Surrogate-model predictions

film of hexagonal TaB$_2$(10-12) on orthorhombic AlGaN$_2$(010) [wurtzite (10-10)] by surrogate r2SCAN+rVV10 (remark: this method failed a lab check: work of separation) => work of separation per unit area 2.29 J m⁻²
film of hexagonal V$_2$AlC(0001) on hexagonal Hf$_5$Si$_3$(0001) by surrogate r2SCAN+rVV10 => work of separation per unit area 4.62 J m⁻²
film of trigonal PtSe$_2$(0001) on cubic Ca$_3$BiN(110) by surrogate r2SCAN+rVV10 (remark: this method failed a lab check: work of separation) => work of separation per unit area 0.83 J m⁻²
film of hexagonal Ru(10-10) on cubic HfPdSn(100) by surrogate r2SCAN+rVV10 (remark: this method failed a lab check: work of separation) => work of separation per unit area 4.19 J m⁻²